Formula & Symmetry & Theory & Remark & Highest-frequency Γ mode without LO–TO splitting [1/cm] \\
\hline
PuU$_3$O$_4$F$_{12}$ & No. 76 & ML-r²SCAN+U & without LO-TO splitting & 803 \\